Approximate values from a learned model for real and hypothetical materials.

| crystal | symmetry | case | method | remark | formation energy with the Fermi level at midgap [eV] |
|---|---|---|---|---|---|
| Cu₂HgSiSe₃S | Cm, monoclinic | S vacancy (V(S)), at the defect's most favorable μ limit | ML-r2SCAN with HSE06 band edges | further charges may be stable | 1.20 |